Estimates, from a fitted model

Columns: ML-estimated θ_D [kelvins]; ML-estimated compression modulus [GPa]; ML-estimated total thermal conductivity [W/m·K]; ML-estimated highest Γ-point phonon frequency [cm^-1]; ML-estimated melting temperature T_m [K]
La0.1564Tm0.0136Co4Sb11.64, 308, 95, 6.8, 268, 1200
I4/mmm NdCu4Sn8, 249, 74, 19, 202, 950
tetragonal Pr0.96Pt0.04Ag2Ge2 (I4/mmm, #139), 280, 83, 26, 258, 1400
TmAl2Rh, 316, 118, 22, 364, 1700
Be2SiTe4, 239, 41.8, 4.7, 527, 1200
DyInPd, 215, 93, 13, 188, 1600
Ho2Se3, 228, 60, 2.0, 205, 1900
TaAuC5, 284, 86, 18, 1729, 1500
CeNiSn1.92Pb0.08, 245, 83, 14, 220, 1500
LuCo, 276, 100, 37, 196, 1600
cubic TbInRu (F-43m, #216), 232, 102, 14, 216, 1500
CaP12O4, 357, 32.5, 3.8, 807, 920
CsNdH2S2O9, 293, 35.4, 1.1, 2040, 910
trigonal TiZn2Sb2 (P-3m1, #164), 249, 64, 6.6, 271, 1100
NbTbTiPdZr, 223, 101, 11, 251, 1400
Sb2Rh3SeS, 258, 108, 3.8, 343, 1300
Ce2Be5Sn, 379, 80, 5.8, 597, 1700
K4BeBi2, 139, 14.9, 1.1, 589, 890
tetragonal LaGa5Ru (P4/mmm, #123), 331, 91, 23, 256, 1400
BaP3Pd2, 265, 73, 10, 381, 1400
Ni0.97Pd0.03, 453, 186, 160, 297, 1700
LaCu0.3Ag0.1Te2, 208, 51, 0.8, 182, 1500
Ho2Ir2S7, 293, 111, 4.7, 385, 1800
TmTi4Si12, 655, 135, 21, 446, 1800
ErGa4, 272, 75, 21, 238, 1000
Nb7Cr3B8, 719, 268, 27, 705, 2600
InZr, 309, 94, 27, 192, 1800
RbSe4, 142, 12.3, 0.67, 252, 620
Rb4In9, 156, 21.5, 1.1, 170, 750
K3Ga2As3, 207, 26.5, 2.0, 262, 1100
Mo5AsB2, 466, 268, 22, 558, 2300
Sr2Mn3P2O2, 309, 70, 2.9, 480, 1600